Surrogate-model predictions for known or invented materials (not first-principles results):

amorphous 74.2SiO2-22B2O3-3.8Al2O3 (mol%) by ML-r²SCAN (remark: a learned potential made the glass) => static dielectric constant 3.75
amorphous 71WO3-29ZrO2 (mol%) by ML-r²SCAN (remark: a learned potential made the glass) => static dielectric constant 12.0
a-P22S47Te31 by ML-r²SCAN (remark: a learned potential made the glass) => static dielectric constant 15.0
a-Si69B10C15N6 (density 2.537 g/cm³) by ML-r²SCAN (remark: a learned potential made the glass) => static dielectric constant 18.5
amorphous 61.5In2O3-29.1GeO2-9.4Ga2O3 (mol%) by ML-r²SCAN (remark: a learned potential made the glass) => static dielectric constant 14.5
a-Zr0.69Ba0.31O1.426N0.176 by ML-r²SCAN (remark: a learned potential made the glass) => static dielectric constant 19.8
a-Si0.72Zr0.28O0.528N0.981 by ML-r²SCAN (remark: a learned potential made the glass) => static dielectric constant 12.0
amorphous 65.3In2O3-28.1SnO2-6.6GeO2 (mol%) by ML-r²SCAN (remark: a learned potential made the glass) => static dielectric constant 15.8
non-crystalline Si26.2Mg8.7B6.6O33.3N25.1 by ML-r²SCAN (remark: a learned potential made the glass) => static dielectric constant 6.96
amorphous 53.8Al2O3-27.7SiO2-18.5CaO (mol%) by ML-r²SCAN (remark: a learned potential made the glass) => static dielectric constant 8.0
amorphous 56Ta2O5-44Ga2O3 (mol%) by ML-r²SCAN (remark: a learned potential made the glass) => static dielectric constant 13.8
a-Hf0.41La0.39Zr0.2O0.258N1.031 by ML-r²SCAN (remark: a learned potential made the glass) => static dielectric constant 26.7
amorphous 55Ta2O5-45PbO (mol%) by ML-r²SCAN (remark: a learned potential made the glass) => static dielectric constant 20.6
amorphous Si80Zr11B9 at 2.233 g/cm³ by ML-r²SCAN (remark: a learned potential made the glass) => static dielectric constant 18.9
amorphous Ba16S68Te16 by ML-r²SCAN (remark: a learned potential made the glass) => static dielectric constant 13.1
amorphous 52.7Al2O3-29SiO2-18.3ZrO2 (mol%) by ML-r²SCAN (remark: a learned potential made the glass) => static dielectric constant 9.0